Estimates, from a fitted model

For each compound: ML-estimated static dielectric constant; ML-estimated bulk modulus [GPa]; ML-estimated bandgap [electronvolts]
AlAs0.25P0.75O4 = 4.87, 34.1, 7.33
MnNiO2 = 15.2, 165, 3.26
Ca3LaTa3O12 = 31.0, 134, 4.57
Bi0.44Y0.56VO4 (I41/amd, No. 141) = 21.7, 123, 2.72
ScBi2H7CSO8 = 16.2, 42.4, 3.31
EuCd2P1.95Se0.05 = 19.2, 59, 1.23
Ga0.02Ge0.98 = 16.8, 70, 0.70
Sr2TeAs2O10 = 9.6, 78, 4.02
AgBaF3 = 13.4, 57, 4.38
Sr3LaTa3Se12 = 27.0, 43.6, 1.13
Na2MoSe4 = 9.4, 18.2, 1.67
Ti2AgBiO6 (P4mm, No. 99) = 224, 118, 2.88
GeMoO5 = 9.4, 43.7, 3.20
Gd0.8La0.2AlO3 = 20.0, 199, 6.81
Si2TePbO8 = 13.6, 82, 3.99
Na2Ca3Ge6O16 = 9.6, 81, 5.03
B3ErO10Sr4 (Cm, No. 8) = 10.5, 84, 5.98
Na2Sr3Fe2Mo3O16 = 16.3, 93, 2.07
GaAs0.98P0.02 = 13.0, 74, 1.43
Cs0.05Rb0.95F (Fm-3m, No. 225) = 6.3, 27.6, 10.04
HgSi2(SmO4)2 (Pnma, No. 62) = 11.7, 130, 4.09
Mn(BF4)F = 5.3, 37.3, 7.04
Sr2NiZr2O7 = 22.2, 148, 3.71
Ca2CrGe2O7 = 11.9, 122, 3.19